crystal	functional	remark	result
a-Mg$_{0.8}$Hf$_{0.2}$O$_{1.2}$–4H-SiC interface	ML-r²SCAN with hybrid band edges	a learned potential made the glass; this method failed a lab check	conduction band offset E$_{c}$(Mg$_{0.8}$Hf$_{0.2}$O$_{1.2}$) − E$_{c}$(4H-SiC) 0.18 eV
a-Fe$_{0.9}$Hf$_{0.1}$O$_{1.55}$–Si$_{3}$Ge interface	ML-r²SCAN with hybrid band edges	a learned potential made the glass; this method failed a lab check	conduction band offset E$_{c}$(Fe$_{0.9}$Hf$_{0.1}$O$_{1.55}$) − E$_{c}$(Si$_{3}$Ge) 0.77 eV